These calculated values have been blurred a little, so none is exact

* monoclinic HfO2 (P21/c, monoclinic), Al_Hf-Sn_Hf complex: approximate HSE06 E_bind (positive if bound) for neutral defects -0.03 eV